Estimated by a model fitted to DFT

We ran surrogate r2SCAN+rVV10 on copper indium telluride (001) (I-42d) on TbNiSb(100) (F-43m) and found that its work of separation is 1.6 J/m². We ran surrogate r2SCAN+rVV10 on P63/mmc GaSe(0001) on I41/a CaZnF4(112) and found that its work of separation is 0.3 J/m². We ran surrogate r2SCAN+rVV10 on potassium(100) (Im-3m) on scandium trialuminide (100) (Pm-3m) and found that its work of separation is 0.8 J/m². We ran surrogate r2SCAN+rVV10 on titanium trialuminide (101) (I4/mmm) on Ca3SnO(100) (Pm-3m) (remark: this method failed a lab check: work of separation) and found that its work of separation is 1.2 J/m².